ML estimates for known or invented materials (not first-principles results).

- ZnNiTiO4 (Imma): ML-r2SCAN+U shear modulus 73 GPa
- P-3m1 Sb2Te(0001) on Pbam Pb3O4(100): ML-r2SCAN+rVV10 with HSE06 band edges (remark: this method failed a lab check) Schottky barrier height for electrons 0.05 eV
- monoclinic Pd4V2O9 (P21, monoclinic), vanadium interstitial, Δμ at the growth limit of lowest defect ΔHf: ML-r2SCAN with HSE06 band edges (remark: further charges may be stable) E_form (EF at midgap) 3.37 eV
- cubic La4PdCd6Sn6 (Im-3m, cubic): ML-DFT-PBEsol shear modulus 35.6 GPa
- amorphous Al–Y–Ti–O–N (31.8 at.% Al, 7.9 at.% Y, 3.9 at.% Ti, 34.4 at.% O and 22 at.% N): ML-hybrid DFT (HSE06) (remark: a learned potential made the glass) estimated band gap (tail states included) 3.49 eV
- Cu2ZnGeSe4 (I-42m), Al on Zn's site, in the growth that favours it most: ML-r2SCAN with HSE06 band edges (remark: further charges may be stable) E_form (EF at midgap) 0.40 eV
- β-AlGaO3/β-Al0.75In0.25GaO3 heterostructure grown on β-Al0.25Ga1.75O3(001): an ML model of a dielectric-dependent hybrid+SOC (remark: this method failed a lab check) conduction band offset ΔEc (positive if lower in β-AlGaO3) -0.50 eV
- BePdO2 (R-3m): ML-DFT (r2SCAN) bulk modulus 198 GPa
- rhombohedral C8H12PtK2N12 (R-3, rhombohedral): ML-r2SCAN and r2SCAN+rVV10 optical dielectric constant 2.55
- MgGeO3 (C2/c), C on O's site: ML-r2SCAN with HSE06 band edges (remark: further charges may be stable) (+/0) defect level above the top of the valence band 2.50 eV
- Ag2V(SO4)F3 (P-1): ML-r2SCAN+U and HSE06 optical dielectric constant 3.02
- amorphous Si81Ni19 oxide: ML-r2SCAN+rVV10 (remark: a learned potential made the glass) ΔEf -2.82 eV atom⁻¹